BaC6 [P63/mmc]
functional: ML-DFT-PBEsol
K0: 148 GPa

Li4TlBiO6 [C2]
functional: an ML model of an optimally tuned hybrid with spin-orbit coupling
estimated E_gap: 3.13 eV

amorphous Ti51S49 oxynitride with 14% N
functional: ML-DFT-HSE06
remark: a learned potential made the glass
estimated electronic gap counting tail states: 3.17 eV

Ba2ScCu3O6 [P4/mmm], Ba–Sc antisite pair, charge: 0
functional: ML-DFT-r2SCAN
formation energy of a pair of neighbouring anti-site defects: 3.19 eV

NdMg2P2 [P-3m1]
functional: ML-DFT-r2SCAN
remark: 4f levels left out
estimated E_gap: 0.00 eV

RhSn2–CdZnTe2 (001) interface
functional: ML-DFT-r2SCAN
interfacial energy: 0.77 J/m2

Na (110) in contact with Ca-terminated CaSnO3 (010)
functional: ML-r2SCAN+rVV10 with HSE06 band edges
φBn: 0.20 eV

BaTb2O4 [Pnma], Tb self-interstitial (Tb_i)
functional: ML-r2SCAN with HSE06 band edges
remark: further charges may be stable; 4f levels left out
(0/-1) level relative to the valence band maximum: 4.76 eV

Sc5MgSb6 [C2/m]
functional: ML-r2SCAN+rVV10
K0: 68 GPa

Sr8GeP5 [I-4]
functional: ML-r2SCAN+rVV10
formation enthalpy: -1.20 eV atom⁻¹

AgHg2AlTe4 [I-42m], N-on-Te substitution (NTe)
functional: ML-r2SCAN+rVV10 with HSE06 band edges
remark: further charges may be stable
(0/-1) level relative to the valence band maximum: 0.00 eV

P42/mnm RuIn3(101) on F-43m BeSe(110)
functional: ML-r2SCAN+rVV10 with HSE06 band edges
VBO (RuIn3 relative to BeSe): 1.61 eV

NbW3C3N [P1], neutral N vacancy, N-rich
functional: ML-DFT-r2SCAN
E_f: 2.86 eV

SrLaRu2Ge2 [P4mm], neutral Ge vacancy (VGe), Ge-rich regime
functional: ML-DFT-r2SCAN
E_f: 3.75 eV

1L WS2 on a Nb (100) electrode
functional: ML-r2SCAN+rVV10
work of separation without relaxation: 2.01 J/m2

Ca2CrSbO6 [P21/m]
functional: ML-r2SCAN+U and HSE06
optical dielectric constant: 4.14